{"formula": "Al4In4Ga", "sg": "I4/mmm", "xc": "ML-r2SCAN meta-GGA", "ħω_p,min [eV]": 8.79}
{"formula": "Sr8Ga2Y", "sg": "C2/m", "xc": "ML-r2SCAN meta-GGA", "ħω_p,min [eV]": 1.09}
{"formula": "BaIr3Ge4", "sg": "Pm", "xc": "ML-r2SCAN meta-GGA", "ħω_p,min [eV]": 1.39}
{"formula": "HfZr2Fe9", "sg": "F222", "xc": "ML-r2SCAN meta-GGA", "ħω_p,min [eV]": 2.74}
{"formula": "NpV2Si2", "sg": "C2/m", "xc": "ML-r2SCAN meta-GGA", "ħω_p,min [eV]": 1.52}
{"formula": "YGaAl", "sg": "P63/mmc", "xc": "ML-r2SCAN meta-GGA", "ħω_p,min [eV]": 4.08}
{"formula": "CaFeRuGe2", "sg": "I-4m2", "xc": "ML-r2SCAN meta-GGA", "ħω_p,min [eV]": 2.83}
{"formula": "VRh2", "sg": "Pnma", "xc": "ML-r2SCAN meta-GGA", "ħω_p,min [eV]": 2.37}
{"formula": "RhNi2", "sg": "Cm", "xc": "ML-r2SCAN meta-GGA", "ħω_p,min [eV]": 4.66}
{"formula": "Sc5Ni2", "sg": "C2/c", "xc": "ML-r2SCAN meta-GGA", "ħω_p,min [eV]": 1.46}
{"formula": "La2Pd3GaAs4", "sg": "P-4m2", "xc": "ML-r2SCAN meta-GGA", "ħω_p,min [eV]": 1.96}
{"formula": "NiRh2", "sg": "Immm", "xc": "ML-r2SCAN meta-GGA", "ħω_p,min [eV]": 5.52}